Throughout this document, values are a machine-learned model's estimates of what the named functional would produce, not calculations or measurements. Some random noise has been added.

Based on surrogate r2SCAN, the dopant segregation energy (best interface site relative to the semiconductor interior, negative if the interface is preferred) for an interface between Re and Ge(001) containing an interstitial Ni atom (remark: an idealized interface) is estimated at about -1.8 eV.
Using surrogate r2SCAN, we find that the dopant segregation energy for a single Te atom replacing Si located at the Si(001)/Sb (arsenic type) boundary (remark: an idealized interface) is -1.05 eV.
[surrogate r2SCAN] The interface segregation energy (lowest-energy interface site minus semiconductor bulk site) for Mg occupying one Si site at the interface that Si(001) forms with EuSi2 (remark: an idealized interface) is -3.4 eV.
The surrogate r2SCAN data give the segregation energy (dopant energy at the best interface site minus that inside the semiconductor) for the S_Si substitutional defect at the junction of Pd3B (relaxed from COD 1511295) and Si(001) (remark: an idealized interface) as about -2.18 eV.
With surrogate r2SCAN, the segregation energy per atom (most stable interface position minus a position inside the semiconductor) for the Ti5Si3/SiGe(001) heterointerface hosting Mg on a host lattice site (remark: an idealized interface) is -2.12 eV.
The surrogate r2SCAN segregation energy (energy change on moving the dopant from inside the semiconductor to its most stable interface site) for one Cu atom in an interstitial position at the TiSi (FeB type)/SiGe(001) interface (remark: an idealized interface) is -1.9 eV.
In the surrogate r2SCAN description of the Ba (bcc)/Si(001) interface with the Bi_Si substitutional defect (remark: an idealized interface), the segregation energy (minimum dopant energy over interface sites minus its energy within the semiconductor) is -1.25 eV.
Turning to substitutional S on the Ge site in the interfacial region of Ga/Ge(001) (remark: an idealized interface), the surrogate r2SCAN segregation energy (dopant energy at the best interface site minus that inside the semiconductor) amounts to about -2.6 eV.
Based on surrogate r2SCAN, the segregation energy (minimum dopant energy over interface sites minus its energy within the semiconductor) for S on a host lattice site at the interface between Hf5Ge3 and Si(110) (remark: an idealized interface) is estimated at -2.9 eV.
For Ga (α-gallium) on Ge(001) with the Cr interstitial at the interface (remark: an idealized interface), the minimum segregation energy (interface minus semiconductor interior, at the most favourable site) at the surrogate r2SCAN level of theory is about -2.4 eV.
Surrogate r2SCAN predicts the minimum segregation energy (interface minus semiconductor interior, at the most favourable site) for a single S atom replacing Si at the boundary between SiGe(001) and a film of Hf2Si (CuAl2 type) (remark: an idealized interface) to be -3.4 eV.
